Approximate values from a learned model for materials that may not exist (not calculations)

With ML-DFT-r2SCAN, we obtain for LaTi3Fe16Ge8 [Immm] an E_f of -0.2 eV/atom. Calculations on C7H7ClN4O [Aea2] with ML-r2SCAN+rVV10 (remark: without LO-TO splitting) yield a highest optical phonon frequency at Γ of 3311 1/cm. Calculations on Rb15Si2H35W3 [Fmm2] with ML-DFT-HSE06 yield a high-frequency dielectric constant of 2.8. With ML-r2SCAN+U, we obtain for Hg2TiS4 [Fddd] a bulk modulus of 30 GPa. Calculations on the (011) surface of SrB2C2 [Pnnm] (from the bulk band edges) with ML-DFT-HSE06 yield an E_vac − E_VBM of 3.4 eV. With ML-DFT-HSE06, we obtain for a Nb antisite on the Ga site (NbGa) in gallium niobate [Cmcm] (remark: further charges may be stable) a (0/-) acceptor level above the valence band of 4.7 eV. With ML-DFT-HSE06, we obtain for YV3S6 [P6_3/mcm] an estimated VBM–CBM gap of 1.2 eV. Calculations on a Fm-3m Ni (100) contact to C2/c BiVO4 (010) with ML-r2SCAN+rVV10 with HSE06 band edges (remark: this method failed a lab check) yield an n-type Schottky barrier of 0.4 eV. Calculations on a-Ge0.22Te0.35Se0.33S0.1 with ML-r2SCAN+rVV10 (remark: a learned potential made the glass) yield a formation energy of -0.1 eV/atom. With ML-r2SCAN with HSE06 band edges, we obtain for Sb replacing S (SbS) in Al15BC8S8 [C2] (optimal growth conditions for forming the defect) (remark: further charges may be stable) an energy of defect formation with the Fermi level at the gap centre of 2.5 eV. With ML-DFT-r2SCAN, we obtain for platinum(II) sulfide [P4_2/m] a high-frequency dielectric constant of 16. With ML-r2SCAN+rVV10, we obtain for the (001) facet of Zr2GeSb [P4/mmm] a specific surface energy of 0.8 J/m2. Calculations on Fe3AlC [Pm-3m] with ML-DFT-r2SCAN (remark: without LO-TO splitting) yield a highest optical phonon frequency at Γ of 693 1/cm. With ML-r2SCANh, we obtain for SrRhTeO6 [P312] (remark: without LO-TO splitting) a highest optical phonon frequency at Γ of 697 1/cm. Calculations on Yb4Zr2Ti6In3Ni [P1] with ML-DFT-r2SCAN yield a bulk modulus of 71 GPa. Calculations on K9Rb4Na2As6Au3 [P1] with ML-r2SCAN, quasi-harmonic to first order yield an average linear CTE at 300 K (r2SCAN) of 30 ppm/K. Calculations on Ge/Si0.34375Ge0.625Sn0.03125, coherently strained to (110)-oriented Si0.5Ge0.5 with ML-HSE06 + spin-orbit coupling (remark: this method failed a lab check) yield an E_v(Ge) - E_v(Si0.34375Ge0.625Sn0.03125) of 0.3 eV. With ML-DFT-r2SCAN, we obtain for Sr2Ga5Ge [Cmcm] an estimated VBM–CBM gap of 0.0 eV. With ML-r2SCAN+rVV10, we obtain for a bilayer of TiSnSe4 (remark: this method failed a lab check) an interfacial work of separation of 0.31 J/m2. With ML-DFT-r2SCAN, we obtain for the (010) facet of Tl6Ni2ON2S [Pc] an E_vac − E_VBM of 3.9 eV. With ML-DFT-HSE06, we obtain for Ba7Lu(BO3)6 [R-3] an estimated VBM–CBM gap of 0.0 eV. With ML-DFT-r2SCAN, we obtain for a neutral Si vacancy defect (VSi) in NdHfSi [I4/mmm] (Si-rich limit) a formation energy of 3.3 eV. With ML-DFT-HSE06, we obtain for In4Al2O7 [Cmc2_1] an estimated VBM–CBM gap of 2.5 eV. With ML-DFT-r2SCAN, we obtain for Gd2MgCrO6 [P-1] (absolute temperature 300 K) a κ_lat without phonon-isotope scattering of 5 W/(m·K). With ML-HSE06 with spin-orbit coupling where it matters, over all directions, we obtain for Al2Ge3Te9 [P-1] (carriers: electrons) an electron effective mass of 0.5 m₀. Calculations on Fe0.85B0.11P0.04 metallic glass with ML-DFT-r2SCAN (remark: a learned potential made the glass) yield a mass density (ρ) of 7.4 g cm⁻³. Calculations on the (10-1) facet of Rb2TeS4 [C2/m] with ML-r2SCAN+rVV10 yield an E_vac − E_VBM of 4.4 eV. With ML-r2SCAN+rVV10, we obtain for bilayer Zr2AsSe2 (remark: this method failed a lab check) an interfacial work of separation of 0.34 J/m2. With ML-DFT-r2SCAN, we obtain for the (10-1) facet of Na3Ho3Sb4Te6S6 [C2/c] (remark: 4f levels left out) an E_vac − E_VBM of 5.0 eV. Calculations on the (11-1) facet of Ca3Co2S6 [C2/c] (from the bulk band edges) with ML-DFT-HSE06 yield an E_vac − E_VBM of 5.4 eV. With ML-DFT-r2SCAN, we obtain for crystalline NbZrN2 on amorphous HfSiO4 (remark: a learned potential made the glass) a work of adhesion W_ad for rigid separation of 1.0 J/m2. With ML-DFT-HSE06, we obtain for amorphous Si62Ta30Ti8 oxide (remark: a learned potential made the glass) an estimated E_g (with band tails) of 5.0 eV.